* orthorhombic Hf6Sn2Sb6C7 (Cccm): ML-r2SCAN+rVV10 bulk modulus 70 GPa
* tetragonal VSCl (I-4m2): ML-r²SCAN bulk modulus 39.7 GPa
* cubic Ru15Ir16Sn16Ge (I-43m): ML-r²SCAN bulk modulus 216 GPa
* triclinic Cu16MnGa15Se24S8 (P1): ML-r²SCAN bulk modulus 71 GPa
* tetragonal Ag3Te4Pt3Se8 (I-4): ML-r2SCAN+rVV10 bulk modulus 56 GPa
* rhombohedral Ni2PtTiO6 (R3): ML-r2SCAN+U bulk modulus 218 GPa
* rhombohedral Ba3Sc2H6O3 (R-3c): ML-r2SCAN+U bulk modulus 59 GPa
* tetragonal NiGaRhO4 (P4122): ML-r2SCAN+U bulk modulus 207 GPa